crystal  symmetry  theory  result
BaCaF7Ga  P2/c  ML-PBE0  electronic permittivity 2.2
CrEuF7Sr  P2/c  ML-r2SCAN+U and HSE06  electronic permittivity 2.4
Al3BeGa3O14  P1  ML-HSE06, on the structure from r2SCANh  electronic permittivity in HSE06 2.9
BiKLiTl  R3m  ML-HSE06+D3  electronic permittivity 13
CdMg4S5  Cmc21  ML-r2SCANh  electronic permittivity 4.0
Al10CdAu7S7O37  P21/c  ML-HSE06  electronic permittivity 3.4
O8Sr6Zr  Fm-3m  ML-r2SCAN  electronic permittivity by r2SCAN 3.4
BiCrF6  R-3  ML-r2SCAN+U and HSE06  electronic permittivity 2.7
Cs2NdScTe4  Pmma  ML-HSE06  electronic permittivity 6.0
potassium monoxide (K2O)  P6422  ML-r2SCAN  electronic permittivity by r2SCAN 3.0
Li2CdHfS4  Pmn21  ML-HSE06  electronic permittivity 4.3
Ba3O8Ta2  I41/a  ML-HSE06  electronic permittivity 3.3
calcium pyrotantalate (Ca2Ta2O7)  Cmc21  ML-HSE06  electronic permittivity 3.9
DyKNiO6W  P21  ML-r2SCAN+U and HSE06  electronic permittivity 4.1
rubidium phosphide (Rb3P)  P63/mmc  ML-HSE06  electronic permittivity 6.0
Ge2NiO5  Cmce  ML-r2SCANh  electronic permittivity 3.7
C8H8N2S  P-1  ML-r2SCAN  electronic permittivity 3.2
NbO5Ta  Cc  ML-r2SCAN  electronic permittivity by r2SCAN 5.0
ZnNiPt2O6  Cmcm  ML-r2SCAN  electronic permittivity 7.4
Mo4O5Te15V4  Cc  ML-HSE06  electronic permittivity 12
Cd2MgSb4Zn  Pc  ML-r2SCANh  electronic permittivity 17
Bi3LaSe6  P21/m  ML-r2SCAN  electronic permittivity 11
cubic double perovskite BiF6KRb2  -  ML-HSE06  electronic permittivity 2.1
Cs2InSiAgS5  P-1  ML-r2SCAN  electronic permittivity by r2SCAN 4.0
As4Ga3La  P-43m  ML-HSE06  electronic permittivity 13
La2N2O4SiTi  P21/c  ML-HSE06  electronic permittivity 5.2
As2Ca2Sr  Cmc21  ML-HSE06  electronic permittivity 6.7
O5Sc2Sn2  Pcca  ML-r2SCAN  electronic permittivity by r2SCAN 5.3
Bi3LaNa6S12Y2  P3  ML-r2SCAN  electronic permittivity by r2SCAN 6.2
Al3Lu2O15ScTi3  P21  ML-r2SCAN+U and HSE06  electronic permittivity 4.2
BGaO3  P63cm  ML-HSE06, on the structure from r2SCAN  electronic permittivity in HSE06 3.2
LiYW2O8  P2/c  ML-r2SCAN  electronic permittivity by r2SCAN 4.1